Estimates from a network trained on simulations (not first-principles results).

Q: What does ML-r2SCAN meta-GGA give for In₃Pd₂Sr₂ [C2/m]?
A: The imaginary dielectric function ε2 (interband only) at 0.5 eV is 57.

Task: estimate the ML-r2SCAN meta-GGA result for C₄Ga₂La₆Mg₃Sn₃ [R3̄m].
Answer: imaginary dielectric function ε2 (interband only) at 0.5 eV 17.6

Task: estimate the ML-r2SCAN meta-GGA result for Au₇BaY₂ [P4̄m2].
Answer: imaginary dielectric function ε2 (interband only) at 0.5 eV 64

Q: What does ML-r2SCAN meta-GGA give for GaRuV₂ [F4̄3m]?
A: The imaginary dielectric function ε2 (interband only) at 0.5 eV is 11.7.

Task: estimate the ML-r2SCAN meta-GGA result for AsHfNi [P6̄m2].
Answer: imaginary dielectric function ε2 (interband only) at 0.5 eV 7.5

Task: estimate the ML-r2SCAN meta-GGA result for Ti3AuN [Cmcm].
Answer: imaginary dielectric function ε2 (interband only) at 0.5 eV 51

Q: What does ML-r2SCAN meta-GGA give for AgAl₂Ni₅Pt₁₀Zr₆ [Pmm2]?
A: The imaginary dielectric function ε2 (interband only) at 0.5 eV is 40.8.

Q: What does ML-r²SCAN+rVV10 give for La5PtS4 [I4/mmm]?
A: The imaginary dielectric function ε2 (interband only) at 0.5 eV is 58.